Surrogate-model predictions

According to estimated HSE06, the B_C-Mn_Si complex in zinc-blende SiC has a binding energy with pair and constituents neutral of 1.44 eV.
According to ML-predicted HSE06, a complex of K in place of one Hf atom and an extra, interstitial Li atom in monoclinic HfO2 has a charge-neutral pair binding energy of 4.99 eV.
At the estimated HSE06 level, a complex of a fluorine interstitial and interstitial hydrogen in diamond cubic Si [Fd-3m] shows a pair binding energy for a Fermi level at the valence band's top of -0.03 eV.